Estimated by a model fitted to DFT

Formula	Symmetry	System	Functional	Pair binding energy (positive = bound) for La_{Al}⁰ + Sr_{Al}¹⁺ -> (La_{Al}-Sr_{Al})¹⁺ [eV]
alpha-Al2O3	R-3c	La on Al's site next to Sr on Al's site	ML-estimated HSE06	0.77